Output of a DFT surrogate for possibly hypothetical materials (not first-principles results).

Compound  Functional  Remark  Barrier height ΦBn [eV]
cubic ZrMo₂(110)/cubic BAs(110)  ML-r2SCAN+rVV10 with HSE06 band edges  this method failed a lab check  1.18